Zr8Ta4Ti3Co9W2 (space group P-6m2), (10-10) surface / an ML model of the study of adsorption in HSE06 (starting from r2SCAN's structures) / hybrid-DFT (HSE06) adsorption energy for *O: -3.2 eV
(10-11)-oriented trigonal ReAu$_{11}$Bi$_6$Sb$_{12}$Te$_6$ surface (space group P-3, trigonal) / ML-RPBE / DFT-RPBE adsorption energy E$_{ads}$ of N: 1.0 eV
(210)-oriented orthorhombic tungsten germanide WGe$_2$ surface (space group Pnma, orthorhombic) / ML-RPBE / adsorption energy of OH calculated with the RPBE functional: -0.4 eV
(111)-oriented cubic intermetallic Ta$_2$MoRh surface (space group Fm-3m, cubic) / ML-RPBE / DFT-RPBE adsorption energy E$_{ads}$ of N: -1.9 eV
(100)-oriented tetragonal intermetallic Mg$_2$In$_9$Sn surface (space group P4/mmm, tetragonal) / an ML model of the study of adsorption in HSE06+D4 (starting from r2SCAN's structures) / H* adsorption energy ΔE$_{ads}$ (hybrid DFT, HSE06+D4): 0.3 eV
(111)-oriented Rh surface / an ML model of the study of adsorption in HSE06 (starting from r2SCAN's structures) / hybrid-DFT (HSE06) adsorption energy for *O: 0.6 eV
(114)-oriented tetragonal intermetallic RuAu$_7$ surface (space group I4/mmm, tetragonal) / ML-RPBE / adsorption energy of CO calculated with the RPBE functional: -1.5 eV
(110)-oriented tetragonal intermetallic Nb$_7$V surface (space group I4/mmm, tetragonal) / ML-r²SCAN / CO adsorption energy (r2SCAN): -3.0 eV
(001)-oriented tetragonal intermetallic Cr$_2$NiRu surface (space group I4/mmm, tetragonal) / ML-r²SCAN / r²SCAN adsorption energy of H: -0.7 eV
InV3O9 (space group C2/c), (001) surface / ML-RPBE / DFT-RPBE adsorption energy E$_{ads}$ of S: 0.9 eV
DyRh2Ge2 (space group I4/mmm), (100) surface / ML-RPBE / DFT-RPBE adsorption energy E$_{ads}$ of O: -1.1 eV
DyRuIn (space group P-62m), (10-10) surface / ML-RPBE / adsorption energy of CO calculated with the RPBE functional: -2.0 eV
(010)-oriented orthorhombic holmium cobalt tin carbide Ho$_2$Co$_2$SnC surface (space group Immm, orthorhombic) / ML-r²SCAN / r²SCAN adsorption energy of H: -0.9 eV
(111)-oriented cubic intermetallic CuAg$_7$ surface (space group Fm-3m, cubic) / an ML model of the study of adsorption in HSE06 (starting from r2SCAN's structures) / hybrid-DFT (HSE06) adsorption energy for *O: 1.8 eV
PrCu2Se3 (space group P-4), (110) surface / an ML model of the study of adsorption in HSE06 (starting from r2SCAN+rVV10's structures) / hybrid-DFT (HSE06) adsorption energy for *S: 0.0 eV
(122)-oriented orthorhombic tungsten molybdenum rhenium carbide W$_2$MoReC$_4$ surface (space group Amm2, orthorhombic) / ML-RPBE / adsorption energy of CO calculated with the RPBE functional: -2.0 eV
(101)-oriented orthorhombic palladium iridium germanide PdIrGe$_2$ surface (space group Pmn2$_1$, orthorhombic) / ML-r²SCAN / r²SCAN adsorption energy of H: -0.5 eV
Ir2AuTe6(111) (space group Pnnm, No. 58) / an ML model of the study of adsorption in HSE06 (starting from r2SCAN's structures) / CO adsorption energy (HSE06): -1.4 eV
(101)-oriented tetragonal cobalt zinc sulfide CoZn$_3$S$_4$ surface (space group I-42m, tetragonal) / ML-RPBE / DFT-RPBE adsorption energy E$_{ads}$ of H: 0.9 eV
(012)-oriented orthorhombic lead hafnium oxide PbHfO$_4$ surface (space group P2$_1$2$_1$2, orthorhombic) / ML-r²SCAN / HCOO adsorption energy (r2SCAN): -0.9 eV
(11-20)-oriented rhombohedral ZnAlAsTe surface (space group R3m, rhombohedral) / ML-RPBE / DFT-RPBE adsorption energy E$_{ads}$ of H: 0.6 eV
(001)-oriented tetragonal intermetallic MgFeAl$_5$ surface (space group P4/mmm, tetragonal) / an ML model of the study of adsorption in HSE06+D4 (starting from r2SCAN+rVV10's structures) / O* adsorption energy ΔE$_{ads}$ (hybrid DFT, HSE06+D4): -1.9 eV
(111)-oriented cubic lanthanum gallium oxide La$_3$GaO$_6$ surface (space group Ia-3, cubic) / an ML model of the study of adsorption in HSE06+D4 (starting from r2SCAN's structures) / H* adsorption energy ΔE$_{ads}$ (hybrid DFT, HSE06+D4): -0.3 eV
La4Rh3Se (space group R-3m), (01-18) surface / an ML model of the study of adsorption in HSE06+D4 (starting from r2SCAN's structures) / E$_{ads}$ of CO (HSE06+D4): -2.2 eV
HfNb2Al2 (space group Immm), (103) surface / ML-r²SCAN / r²SCAN adsorption energy of H: -1.1 eV
(10-1)-oriented monoclinic intermetallic Sc$_6$CoZn$_3$ surface (space group P2$_1$/m, monoclinic) / ML-r²SCAN / r²SCAN adsorption energy of F: -3.2 eV
YSe (space group P63/mmc), (10-10) surface / ML-RPBE / DFT-RPBE adsorption energy E$_{ads}$ of N: -1.4 eV
Ca3Mg4Ge4 (space group Immm), (112) surface / an ML model of the study of adsorption in HSE06+D4 (starting from r2SCAN's structures) / N* adsorption energy ΔE$_{ads}$ (hybrid DFT, HSE06+D4): -0.4 eV
Cs2NiRh29Se4 (space group P1), (001) surface / ML-r²SCAN / r²SCAN adsorption energy of H: -0.2 eV
(10-11)-oriented hexagonal intermetallic BaLa$_2$Zn$_6$ surface (space group P6/mmm, hexagonal) / ML-r²SCAN / CO adsorption energy (r2SCAN): -1.4 eV
(001)-oriented orthorhombic cobalt palladium arsenide CoPd$_2$As$_6$ surface (space group Pbca, orthorhombic) / ML-r²SCAN / r²SCAN adsorption energy of O: 1.0 eV
(10-10)-oriented hexagonal barium magnesium nitride BaMg$_2$N$_2$ surface (space group P6$_3$/mmc, hexagonal) / ML-RPBE / DFT-RPBE adsorption energy E$_{ads}$ of H: -0.6 eV